Estimates for ideal, clean interfaces

P3<sub>1</sub>12 V<sub>6</sub>C<sub>5</sub>(0001) on Fm-3m ThSe(100) | surrogate r²SCAN+rVV10 | work of separation 2.87 J/m²
P6<sub>3</sub>/mmc C(0001) on P3<sub>1</sub>21 Te(10-10) | surrogate r²SCAN+rVV10 (remark: this method failed a lab check: work of separation) | work of separation 0.24 J/m²
Cmcm ScGe(111) on Fm-3m NiSi<sub>2</sub>(111) | surrogate r²SCAN+rVV10 | work of separation 2 J/m²
P6<sub>3</sub>/mmc C(0001) on Pm-3m LaPd<sub>3</sub>(111) | surrogate r²SCAN+rVV10 | work of separation 0.77 J/m²
Fm-3m ThO<sub>2</sub>(111) on P6<sub>3</sub>/mmc MoSe<sub>2</sub>(0001) | surrogate r²SCAN+rVV10 | work of separation 0.37 J/m²
R-3 CaSnO<sub>3</sub>(01-12) on Immm Rb<sub>2</sub>PtS<sub>2</sub>(011) | surrogate r²SCAN+rVV10 | work of separation 0.55 J/m²
Cmcm SrSn(010) on I-42d CuBS<sub>2</sub>(103) | surrogate r²SCAN+rVV10 (remark: this method failed a lab check: work of separation) | work of separation 1.03 J/m²
Fd-3m YIr<sub>2</sub>(100) on Im-3 IrAs<sub>3</sub>(100) | surrogate r²SCAN+rVV10 (remark: this method failed a lab check: work of separation) | work of separation 2.89 J/m²
P4/nmm SrTiN2(001) on Cmcm InPO4(011) | surrogate r²SCAN+rVV10 | work of separation 1.43 J/m²
Cmcm ZrSi2(001) on Fm-3m LaMg3(100) | surrogate r²SCAN+rVV10 | work of separation 2.01 J/m²
Fm-3m Al(110) on Pnnm RuSb<sub>2</sub>(010) | surrogate r²SCAN+rVV10 (remark: this method failed a lab check: work of separation) | work of separation 1.72 J/m²
Fm-3m Pd(111) on C2/c Pd5B2(100) | surrogate r²SCAN+rVV10 | work of separation 3.72 J/m²
P-3m1 Ta2C(01-11) on I4/mcm W5Si3(101) | surrogate r²SCAN+rVV10 | work of separation 4.79 J/m²
Im-3m Fe(100) on P4<sub>2</sub>/mnm CrO<sub>2</sub>(100) | surrogate r²SCAN+rVV10 | work of separation 2.13 J/m²
I-4 Ni3P(110) on Fm-3m NaI(110) | surrogate r²SCAN+rVV10 (remark: this method failed a lab check: work of separation) | work of separation 0.64 J/m²
Fd-3m YRh<sub>2</sub>(110) on P6<sub>3</sub>22 Ni<sub>3</sub>N(10-11) | surrogate r²SCAN+rVV10 | work of separation 3.77 J/m²
Fm-3m Cs<sub>2</sub>SnCl<sub>6</sub>(111) on P-3m1 BaMg<sub>2</sub>Bi<sub>2</sub>(0001) | surrogate r²SCAN+rVV10 | work of separation 0.47 J/m²
Pm-3m HfRu(110) on P6/mmm ZrB<sub>2</sub>(10-11) | surrogate r²SCAN+rVV10 | work of separation 4.52 J/m²
P6<sub>3</sub>/mmc Zr(10-10) on Immm Na<sub>2</sub>PtO<sub>2</sub>(011) | surrogate r²SCAN+rVV10 (remark: this method failed a lab check: work of separation) | work of separation 2.1 J/m²
Pm-3m ScRh<sub>3</sub>(110) on F-43m GaAs(110) | surrogate r²SCAN+rVV10 (remark: this method failed a lab check: work of separation) | work of separation 3.09 J/m²
Fm-3m Pb(111) on R-3m RbNdS<sub>2</sub>(10-14) | surrogate r²SCAN+rVV10 (remark: this method failed a lab check: work of separation) | work of separation 0.41 J/m²
I4/mcm Hf2Si(211) on Cmcm YSi(001) | surrogate r²SCAN+rVV10 | work of separation 2.35 J/m²
Fd-3m YIr<sub>2</sub>(111) on P6<sub>3</sub>/mmc SrAgP(0001) | surrogate r²SCAN+rVV10 (remark: this method failed a lab check: work of separation) | work of separation 2.7 J/m²
I4<sub>1</sub>/amd Sn(100) on Fd-3m Si(100) | surrogate r²SCAN+rVV10 (remark: this method failed a lab check: work of separation) | work of separation 1.55 J/m²
R-3m NaHoS<sub>2</sub>(0001) on P6<sub>3</sub>/mmc InGaO<sub>3</sub>(10-10) | surrogate r²SCAN+rVV10 | work of separation 0.7 J/m²
Pn-3m Ag<sub>2</sub>O(110) on Amm2 KNbO<sub>3</sub>(010) | surrogate r²SCAN+rVV10 | work of separation 0.82 J/m²
F-43m GaP(110) on R-3c LaAlO3(01-12) | surrogate r²SCAN+rVV10 | work of separation 0.83 J/m²
P6<sub>3</sub>/mmc NbSe<sub>2</sub>(0001) on F-43m AlSb(110) | surrogate r²SCAN+rVV10 (remark: this method failed a lab check: work of separation) | work of separation 0.54 J/m²
Pm-3m PrHg(110) on P2<sub>1</sub>/c ZnAs<sub>2</sub>(100) | surrogate r²SCAN+rVV10 (remark: this method failed a lab check: work of separation) | work of separation 1.36 J/m²
I41/amd Sn(110) on C2/c SrAl4O7(110) | surrogate r²SCAN+rVV10 (remark: this method failed a lab check: work of separation) | work of separation 1.04 J/m²
Pmmm KAuO2(010) on Pm-3m SrZrO3(100) | surrogate r²SCAN+rVV10 | work of separation 0.5 J/m²
P2<sub>1</sub>/m HfTe<sub>3</sub>(001) on P4/mcc TaTe<sub>4</sub>(100) | surrogate r²SCAN+rVV10 | work of separation 0.26 J/m²